Formula & Symmetry & Theory & Result \\
\hline
sodium cesium gadolinium chloride (Na$_{2}$CsGdCl$_{6}$) & P2$_{1}$ & ML-r²SCAN & maximum magnetic moment on an individual atom 6.9 μB \\
C10H12N2O4Sc & P2/c & ML-r2SCAN + spin-orbit coupling & spin-splitting parameter α of the conduction band 0.0000 eV Å \\
HTe3Se6 & P1 & ML-r2SCAN+U and HSE06 & highest longitudinal-optic (LO) polar mode frequency 1283 cm^-1 \\
Na4CuP2O8 & P-1 & ML-r2SCAN shifted to the HSE06 gap & Abbe number V$_{d}$ 45.6 \\